Estimated by a model fitted to DFT

Compound & System & Functional & Binding energy (positive if they attract) (Fermi level at the host's own trapped hole's level) [eV] \\
\hline
bixbyite diindium trioxide & manganese–tantalum complex (Mn$_{\mathrm{i}}$–Ta$_{\mathrm{In}}$) & surrogate hybrid DFT (HSE06) & -2.4 \\